{"compound": "a-DyNbO4/Si3Ge heterojunction", "method": "ML-r2SCAN with hybrid band edges", "remark": "a learned potential made the glass; this method failed a lab check; 4f levels left out", "electron barrier [eV]": 0.92}
{"compound": "a-La0.8Ta0.2O1.7/InGaAs2 heterojunction", "method": "ML-r2SCAN with hybrid band edges", "remark": "a learned potential made the glass; this method failed a lab check", "electron barrier [eV]": 2.87}
{"compound": "a-Mg0.8Ga0.2O1.1/gallium nitride heterojunction", "method": "ML-r2SCAN with hybrid band edges", "remark": "a learned potential made the glass; this method failed a lab check", "electron barrier [eV]": 0.73}
{"compound": "a-La0.8Al0.2O1.29N0.14/germanium heterojunction", "method": "ML-r2SCAN with hybrid band edges", "remark": "a learned potential made the glass; this method failed a lab check", "electron barrier [eV]": 2.39}
{"compound": "amorphous Sr0.6Ti0.4O1.4 on InGaAs2", "method": "ML-r2SCAN with hybrid band edges", "remark": "a learned potential made the glass; this method failed a lab check", "electron barrier [eV]": 2.66}
{"compound": "a-Sr0.6P0.4O1.7/gallium nitride heterojunction", "method": "ML-r2SCAN with hybrid band edges", "remark": "a learned potential made the glass; this method failed a lab check", "electron barrier [eV]": 2.78}
{"compound": "a-B0.7Sc0.3O1.5/4H-SiC heterojunction", "method": "ML-r2SCAN with hybrid band edges", "remark": "a learned potential made the glass; this method failed a lab check", "electron barrier [eV]": 2.20}
{"compound": "a-Mg0.5Si0.5O0.91N0.39/gallium nitride heterojunction", "method": "ML-r2SCAN with hybrid band edges", "remark": "a learned potential made the glass; this method failed a lab check", "electron barrier [eV]": 2.33}
{"compound": "a-Nb0.9Y0.1O2.4/germanium heterojunction", "method": "ML-r2SCAN with hybrid band edges", "remark": "a learned potential made the glass; this method failed a lab check", "electron barrier [eV]": 1.14}
{"compound": "a-Zr0.7Mg0.3O1.7/gallium nitride heterojunction", "method": "ML-r2SCAN with hybrid band edges", "remark": "a learned potential made the glass; this method failed a lab check", "electron barrier [eV]": 1.51}
{"compound": "a-Er0.6Zr0.4O1.46N0.16/1L tungsten diselenide heterojunction", "method": "ML-r2SCAN with hybrid band edges", "remark": "a learned potential made the glass; this method failed a lab check; 4f levels left out", "electron barrier [eV]": 2.27}
{"compound": "a-Mg0.7Y0.3O1.15/4H-SiC heterojunction", "method": "ML-r2SCAN with hybrid band edges", "remark": "a learned potential made the glass; this method failed a lab check", "electron barrier [eV]": -0.06}
{"compound": "amorphous Si0.7Ta0.3O2.15 on 4H-SiC", "method": "ML-r2SCAN with hybrid band edges", "remark": "a learned potential made the glass; this method failed a lab check", "electron barrier [eV]": 1.53}
{"compound": "a-Hf2Lu2O7/4H-SiC heterojunction", "method": "ML-r2SCAN with hybrid band edges", "remark": "a learned potential made the glass; this method failed a lab check", "electron barrier [eV]": 0.56}
{"compound": "a-SiO1.22P0.52/gallium nitride heterojunction", "method": "ML-r2SCAN with hybrid band edges", "remark": "a learned potential made the glass; this method failed a lab check", "electron barrier [eV]": 3.36}
{"compound": "a-B2Ca2O5/1L molybdenum diselenide heterojunction", "method": "ML-r2SCAN with hybrid band edges", "remark": "a learned potential made the glass; this method failed a lab check", "electron barrier [eV]": 3.16}